Surrogate-model predictions

At the surrogate HSE06 level, a nearest-neighbor pair of substitutional Nb on the Al sublattice and Be at an Al site in α-Al2O3 shows a reaction energy gain for Be_Al(-1) + Nb_Al(0) → Be_Al–Nb_Al(-1) of 0.25 eV. At the surrogate HSE06 level, the Cu_i defect and Sr at a site normally held by Zr side by side in monoclinic ZrO2 (space group P21/c) shows a binding energy (positive if they attract) (Sr_Zr(-2) + Cu_i(+1) → Sr_Zr–Cu_i(-1)) of 0.65 eV. According to ML-estimated HSE06, the As_Hf substitutional defect in the first coordination shell of the Mg_Hf substitutional defect in m-HfO2 has a defect-pair binding energy for As_Hf(+1) + Mg_Hf(-2) → As_Hf–Mg_Hf(-1) of 0.8 eV. At the ML-r2SCAN level, mobile interstitial Ni, q = +1 in ZrSiO4 (space group I41/amd) (zircon-type) shows a diffusion barrier of 0.37 eV. According to ML-estimated HSE06, an interstitial Co atom next to an interstitial vanadium atom in 4H-silicon carbide has an E_bind for neutral pair from neutral constituents (> 0 is attractive) of 1.42 eV. According to ML-predicted r2SCAN, the interstitial F atom [+1] in Y2O3 (bixbyite) has a rate-limiting migration barrier of 1.94 eV. At the surrogate r2SCAN level, Se(Te) diffusing via V(Te), q = +2 in zinc-blende CdTe shows a migration barrier of 1.26 eV. According to ML-estimated HSE06, migration of interstitial Mn in TiO2 (space group P42/mnm) (rutile, charge +1) has a hopping barrier for long-range diffusion of 0.96 eV. At the surrogate HSE06 level, a nearest-neighbor pair of an extra, interstitial manganese atom and substitutional iron on the zinc sublattice in wurtzite ZnO (remark: shallow levels aren't counted) shows a +1/0 level relative to the VBM of 2.2 eV. According to surrogate HSE06, P on O's site next to a vacancy of O in beta-Ga2O3 has a binding energy (positive if they attract) (Fermi level at the conduction band's bottom) of 0.41 eV. At the surrogate HSE06 level, calcium substituting for germanium next to a Be_i interstitial in rutile GeO2 (remark: shallow levels aren't counted) shows a +2/+1 level relative to the VBM of 0.13 eV. At the ML-predicted HSE06 level, manganese in place of one gallium atom beside bromine on the arsenic site in zinc-blende GaAs (space group F-43m) shows a binding energy with the Fermi level at the valence band's top of 0.58 eV. At the ML-estimated HSE06 level, Re on Si's site next to a vacancy of Si in α-quartz SiO2 shows a stabilization energy of the pair in Re_Si(0) + v_Si(-3) → Re_Si–v_Si(-3) of 3.44 eV. At the ML-predicted HSE06 level, substitutional boron on the zinc sublattice next to a tin atom occupying a zinc site in sphalerite (ZnS) (remark: shallow levels aren't counted) shows a ε(+1/-1) − E_V of 2.98 eV. According to ML-predicted HSE06, Ca on Ga's site next to Sr on Zn's site in InGaZnO4 (space group P2/m) (an ordered alloy) has a binding energy of the pair in charge state -1 of 0 eV. According to surrogate r2SCAN, W migration by the interstitial mechanism in SrTiO3 (space group I4/mcm) (tetragonal, charge +2) has an activation energy for migration of 1.85 eV.